crystal, symmetry, method, phonon-limited resistivity at 300 K [μΩ cm]
Ca2 Ge1 Hg1, No. 225, ML-r²SCAN, 52
Ca1 Pd2 Sn1, No. 225, ML-PBEsol with spin–orbit coupling, 25.9